The following values are all machine-learning estimates of the named functional's results, rather than calculations or measurements. Some random noise has been added.

With surrogate r2SCAN, the segregation energy (final minus initial energy as the dopant leaves the semiconductor interior for the best interface site) for a substitutional C atom at the boundary between Si(001) and a film of amorphous Ga0.7La0.3O1.5 (remark: an idealized interface; a learned potential made the glass) is -1.05 eV.
Based on surrogate r2SCAN, the interfacial segregation energy (energy at the preferred interface site, taking the semiconductor interior as zero) for Sc at an interstitial site at the plane of contact between Mo and SiGe(110) (remark: an idealized interface) is estimated at about -2.8 eV.
The surrogate r2SCAN solute segregation energy (energy with the dopant at its preferred interface site less that with it in the semiconductor) for an interface between Sr and SiGe(001) containing an interstitial N atom (remark: an idealized interface) is -2.51 eV.
Surrogate r2SCAN predicts the solute segregation energy (energy with the dopant at its preferred interface site less that with it in the semiconductor) for Sb on the Si sublattice in the interfacial region of Pb/Si(001) (remark: an idealized interface) to be -0.9 eV.
System: the WGe2 (MoSi2 type)/Si(110) heterointerface hosting substitutional Bi (remark: an idealized interface); functional: surrogate r2SCAN; segregation energy (negative when the best interface site is more stable than a site inside the semiconductor): -1.20 eV.
[surrogate r2SCAN] The bulk-to-interface segregation energy for the CaSi/Ge(110) interface with Al on a host lattice site (remark: an idealized interface) is about 0.0 eV.
Q: What is the surrogate r2SCAN interfacial segregation energy for one H atom in an interstitial position located at the Si(001)/BaSi (relaxed from COD 2311051) boundary (remark: an idealized interface)? A: -1.80 eV.
Based on surrogate r2SCAN, the interfacial segregation energy (energy at the preferred interface site, taking the semiconductor interior as zero) for the Hf5Ge3/Si(001) interface with an extra Pt atom between lattice sites (remark: an idealized interface) is estimated at -2.9 eV.
For the segregation energy (energy change on moving the dopant from inside the semiconductor to its most stable interface site) for Al at a site normally held by Si sitting between the TiPt3 (relaxed from COD 1539263) film and the Si(001) surface (remark: an idealized interface), the surrogate r2SCAN value is about -0.8 eV.
Evaluating the interface segregation energy (lowest-energy interface site minus semiconductor bulk site) for HfGe2 (C49) on Si(001) with an extra Zr atom between lattice sites at the interface (remark: an idealized interface) with surrogate r2SCAN gives -1.9 eV.
Turning to substitutional Si at the interface of Ge(001) with an overlayer of NiGe (MnP type) (remark: an idealized interface), the surrogate r2SCAN segregation energy (minimum dopant energy over interface sites minus its energy within the semiconductor) amounts to -0.6 eV.
The entry for a single Nb interstitial located at the SiGe(110)/Zr5Ge3 boundary (remark: an idealized interface) records the surrogate r2SCAN dopant segregation energy (best interface site relative to the semiconductor interior, negative if the interface is preferred) as about -1.5 eV.
In the case of interstitial Nb at the junction of RhGe and Si(001) (remark: an idealized interface), the interfacial segregation energy from surrogate r2SCAN is -2.0 eV.
For the interface segregation energy (referenced to the dopant inside the semiconductor, negative if the best interface site attracts it) of Sn on the Si sublattice at the interface that Si(111) forms with BeAu (relaxed from COD 1510595) (remark: an idealized interface), surrogate r2SCAN yields -0.27 eV.
With the surrogate r2SCAN functional, the segregation energy (dopant energy at the best interface site minus that inside the semiconductor) for an extra C atom between lattice sites at the SiGe(001) face beneath a layer of LuSi (remark: an idealized interface) works out to -2.4 eV.
For B at an interstitial site at an interface site in the Ir2Si/Ge(110) stack (remark: an idealized interface), the interface segregation energy expected from surrogate r2SCAN is -3.98 eV.
